| Formula | Symmetry | System | Functional | Remark | Result |
|---|---|---|---|---|---|
| Zn₂BeO₃ | Imm2, No. 44 | In atom occupying a Be lattice site | ML-DD-RSH-CAM | further charges may be stable | transition level above valence band (+1/0) 4.97 eV |
| YTm₂HfCu₂ | Pm-3m, No. 221 | - | ML-r²SCAN | - | formation energy -0.06 eV per atom |
| Cu₂BeSiTe₃S | Cm, No. 8 | Cu-on-Be antisite | an ML model of the study of a defect (r2SCAN, against HSE06's band edges) | further charges may be stable | defect's formation energy in mid-gap, under the growth that favours it -0.38 eV |
| crystalline Cu₃TiN₄/Al₂O₃ interface | - | - | ML-r²SCAN | a learned potential made the glass; this method failed a lab check | effective work function 4.23 eV |
| Gd₁₂TaNb₃O₂₈ | C2/m, No. 12 | temperature: 300 | ML-r²SCAN | - | mean lattice thermal conductivity with one isotope of each element at 300 K by the Boltzmann equation in r2SCAN 3.08 W/(m K) |
| amorphous As52Sb4Se23Te21 | - | - | ML-r2SCAN+D3 | a learned potential made the glass | formation energy 0.07 eV/atom |
| LaScO3/KTaO3 on LaInO3(001) | - | - | an ML model of a dielectric-dependent hybrid+SOC | this method failed a lab check | electron barrier from the first layer into the second -2.45 eV |
| Te₅₀As₄₅Ge₅ glass | - | - | ML-HSE | a learned potential made the glass | predicted gap without tail states 1.38 eV |
| Ca₂N contact to ML WS₂ | - | - | ML-r2SCAN+rVV10 with HSE06 band edges | this method failed a lab check | electron barrier 0.42 eV |
| Bi₂O₃-Ta₂O₅-TiO₂ glass (molar ratio 49.1:26.3:24.6) | - | - | ML-r2SCAN with HSE06's shift | a learned potential made the glass; this method failed a lab check | predicted Tauc gap 3.77 eV |
| TiSnO4 | Cm | Cl on O's site, in the growth that favours it most | ML-r2SCAN with HSE06 band edges | further charges may be stable | formation energy with Fermi level in mid gap 0.92 eV |
| Ni2SnO4 | P4122 | - | ML-r²SCAN | - | mean linear thermal expansion at 300 K 6.3 ppm/K |
| BeO | F-43m, No. 216 | Be–O exchange defect, charge: 0 | ML-r²SCAN | - | energy to exchange two nearby atoms 13.26 eV |
| interface of In₀.₇₅Al₀.₁₈₇₅Ga₀.₀₆₂₅As with Ga₀.₅In₀.₅P, (001) orientation, at the in-plane lattice constant of GaAs | - | - | ML-HSE06+SOC | this method failed a lab check | electron barrier from the first layer into the second 0.50 eV |
| B₂PdO₄ | Pbca, No. 61 | - | ML-r²SCAN | - | electron effective mass 2.8 electron masses |
| Ge₂SnAs₃ | C2/m, No. 12 | missing As atom | ML-DD-RSH-CAM | further charges may be stable | transition level above valence band (0/-1) 0.21 eV |
| SrMoO4 | I41/a | neutral Mo vacancy, Mo-rich | ML-r²SCAN | - | formation energy 12.80 eV |
| Ta2AlZn8Ni4Ir | P21/m | - | ML-r²SCAN | - | plasma frequency 3.14 eV |
| interface of Zn₀.₄₃₇₅Hg₀.₅₆₂₅S with GaSb₀.₃₁₂₅As₀.₆₈₇₅, (001) orientation, at the in-plane lattice constant of In₀.₁₈₇₅Al₀.₈₁₂₅As | - | - | ML-HSE06+SOC | this method failed a lab check | hole barrier from the first layer into the second -1.21 eV |
| MgSe₂(110)/HfS₂(0001) stack | - | - | ML-r2SCAN+rVV10 with HSE06 band edges | - | valence offset (film less substrate) 0.84 eV |
| interface of Ba₀.₅Sr₀.₅Ti₀.₅Ge₀.₅O₃ with PbTi₀.₂₅Sn₀.₇₅O₃, (001) orientation, at the in-plane lattice constant of La₀.₅Y₀.₅Ga₀.₇₅In₀.₂₅O₃ | - | - | an ML model of a dielectric-dependent hybrid+SOC | this method failed a lab check | electron barrier from the first layer into the second -0.54 eV |
| HfNb₃C₄ | P-3m1, No. 164 | - | ML-r²SCAN | - | mean linear thermal expansion at 300 K 5.9 ppm/K |
| CsCdFe2Cl8 | P-1 | - | ML-r2SCAN+U | - | predicted band gap 0.39 eV |
| ZnNi₃Sn₂Ge₂P₈ | I-4, No. 82 | - | ML-r²SCAN | - | mean lattice thermal conductivity with one isotope of each element at 300 K by the Boltzmann equation in r2SCAN 21.1 W/(m K) |
| Li₆Mg₃TlV₄Zn₁₈ | I4/mmm, No. 139 | (001) face | ML-r²SCAN | - | surface energy 0.76 J/m² |
| Ac₂O₃ | P2₁/m, No. 11 | - | ML-HSE | - | electronic permittivity 3.86 |
| Pb₂MgSe₃ | P-3m1, No. 164 | interstitial Pb diffusion, ion charge: 2, path: the easiest | ML-r2SCAN+rVV10 on a learned potential's paths | - | migration barrier 0.60 eV |
| C₄H₁₅NO₁₂Si₅ | P2₁, No. 4 | - | ML-r2SCAN+rVV10 | - | electron effective mass 0.67 electron masses |
| CdBe3Se4 | P-43m | Se migration by the interstitial mechanism, path: the easiest | ML-r2SCAN on a learned potential's paths | - | migration barrier 0.26 eV |
| MgZnGe | F-43m, No. 216 | (210) face | ML-r²SCAN | - | surface energy 0.86 J/m² |
| AlTaO₄ | C2/m, No. 12 | - | ML-r2SCAN+U | - | hole mass 3.9 m_e |
| Sc₄Zn₃Ga | R-3m, No. 166 | neutral missing Ga atom, Ga-rich | ML-r²SCAN | - | formation energy 2.60 eV |